| crystal | theory | remark | elastic modulus [GPa] |
|---|---|---|---|
| a-Zr-La-Te-B-O (cation ratio Zr:La:Te:B = 31:27:25:17) | ML-r²SCAN+rVV10 | a learned potential made the glass | 69 |
| a-Ga-Zr-La-Hf-O (cation ratio Ga:Zr:La:Hf = 36:29:22:13) | ML-r²SCAN+rVV10 | a learned potential made the glass | 112 |
| a-Ga-Si-Zr-O (cation ratio Ga:Si:Zr = 67:19:14) | ML-r²SCAN+rVV10 | a learned potential made the glass | 102 |
| amorphous Si96Y4 oxide | ML-r²SCAN+rVV10 | a learned potential made the glass | 68 |
| a-SiN$_{1.174}$ (2.385 g/cc) | ML-r²SCAN+rVV10 | a learned potential made the glass | 198 |
| a-Ca$_{20.8}$Hf$_{12.3}$B$_{9.4}$O$_{53.5}$N$_4$ | ML-r²SCAN+rVV10 | a learned potential made the glass | 85 |
| amorphous Co54Si17P29 | ML-r²SCAN | a learned potential made the glass; the modulus is about 15% above a fully relaxed glass's | 179 |
| a-Hf-Mg-Nb-Al-O (cation ratio Hf:Mg:Nb:Al = 65:20:10:5) | ML-r²SCAN+rVV10 | a learned potential made the glass | 140 |
| amorphous Co76B13P6Cr5 | ML-r²SCAN | a learned potential made the glass; the modulus is about 15% above a fully relaxed glass's | 166 |
| amorphous gallium-arsenic-tellurium (7 at.% Ga, 44 at.% As and 49 at.% Te) | ML-r²SCAN+rVV10 | a learned potential made the glass | 21.6 |
| amorphous aluminum-tellurium-selenium (51 at.% Al, 42 at.% Te and 7 at.% Se) | ML-r²SCAN+rVV10 | a learned potential made the glass | 40.0 |
| amorphous Hf86Lu14 oxynitride with 18% N | ML-r²SCAN+rVV10 | a learned potential made the glass | 152 |
| a-Hf$_{21.9}$Al$_{18.7}$O$_{34.4}$N$_{24.9}$ | ML-r²SCAN+rVV10 | a learned potential made the glass | 169 |
| a-La-Sr-O (cation ratio La:Sr = 73:27) | ML-r²SCAN+rVV10 | a learned potential made the glass | 65 |
| amorphous indium-germanium-tellurium (14 at.% In, 21 at.% Ge and 65 at.% Te) | ML-r²SCAN+rVV10 | a learned potential made the glass | 24.0 |
| amorphous Cu65Al35 oxide | ML-r²SCAN+rVV10 | a learned potential made the glass | 96 |
| amorphous gallium-germanium-antimony-tellurium (26 at.% Ga, 7 at.% Ge, 33 at.% Sb and 34 at.% Te) | ML-r²SCAN+rVV10 | a learned potential made the glass | 35.5 |
| amorphous niobium-silicon-oxygen (5 at.% Nb, 90 at.% Si and 5 at.% O, 2.470 g/cc) | ML-r²SCAN+rVV10 | a learned potential made the glass | 122 |
| amorphous Ni43Ge31Al26 oxynitride with 50% N | ML-r²SCAN+rVV10 | a learned potential made the glass | 126 |
| a-Zr$_{16.6}$W$_{10.2}$Si$_{8.5}$O$_{32.3}$N$_{32.3}$ | ML-r²SCAN+rVV10 | a learned potential made the glass | 132 |
| amorphous cobalt-zirconium-iron-niobium alloy (64 at.% Co, 21 at.% Zr, 12 at.% Fe and 3 at.% Nb) | ML-r²SCAN | a learned potential made the glass; the modulus is about 15% above a fully relaxed glass's | 131 |
| amorphous Ba57Te22Nb21 oxide | ML-r²SCAN+rVV10 | a learned potential made the glass | 38.9 |
| a-Ga-Al-Zn-Si-O (cation ratio Ga:Al:Zn:Si = 39:28:20:13) | ML-r²SCAN+rVV10 | a learned potential made the glass | 107 |
| amorphous zirconium-tungsten alloy (77 at.% Zr and 23 at.% W) | ML-r²SCAN | a learned potential made the glass; the modulus is about 15% above a fully relaxed glass's | 76 |
| a-B$_{25.7}$Al$_{16.5}$O$_{46.8}$N$_{11}$ | ML-r²SCAN+rVV10 | a learned potential made the glass | 91 |
| amorphous Ge12Se64Si24 | ML-r²SCAN+rVV10 | a learned potential made the glass | 13.2 |
| amorphous iron-silicon-boron alloy (61 at.% Fe, 10 at.% Si and 29 at.% B) | ML-r²SCAN | a learned potential made the glass; the modulus is about 15% above a fully relaxed glass's | 204 |
| amorphous Te69B20Ge11 oxide | ML-r²SCAN+rVV10 | a learned potential made the glass | 47.3 |
| amorphous silver-silicon-tellurium (29 at.% Ag, 19 at.% Si and 52 at.% Te) | ML-r²SCAN+rVV10 | a learned potential made the glass | 33.2 |
| amorphous boron-nitrogen (73 at.% B and 27 at.% N) | ML-r²SCAN | a learned potential made the glass; the modulus is about 15% above a fully relaxed glass's | 214 |
| amorphous S9Zn53Se38 | ML-r²SCAN+rVV10 | a learned potential made the glass | 45.7 |
| a-B$_{25.6}$Al$_{17.1}$O$_{44.2}$N$_{13.2}$ | ML-r²SCAN+rVV10 | a learned potential made the glass | 99 |